Estimates for ideal, clean interfaces

Crystal	Method	Work of separation per unit area [J/m2]
film of tantalum ditelluride (20-1) on copper (110)	ML-predicted r2SCAN+rVV10	1.23
film of protactinium nitride (100) on iron rhodium (100)	ML-predicted r2SCAN+rVV10	3.17